Rough figures, taken from calculations and perturbed at random

| formula | space group | system | theory | remark | result |
|---|---|---|---|---|---|
| monoclinic hafnium(IV) oxide | - | N-on-O substitution next to a Li interstitial | approximate hybrid DFT (HSE06) | N_O–Li_i(+5) may not be converged | (+5/+3) level's depth below the conduction band minimum 4.19 eV |
| α-Al2O3 | R-3c | N on O's site next to Si on Al's site | approximate hybrid DFT (HSE06) | - | donor ionization energy (+1/0) 5.69 eV |